Surrogate-model predictions

Task: estimate the surrogate HSE result for P on Si's site next to interstitial Co in 4H-SiC [P63mc].
Answer: E_b for neutral defects (energy cost of separating the pair) 0.92 eV

Task: estimate the ML-HSE result for a complex of a Ti dopant on a Hf site and the vanadium interstitial in o-HfO₂ [Pca2₁, no. 29] (remark: shallow levels aren't counted).
Answer: ε(0/-) − E_v 4.37 eV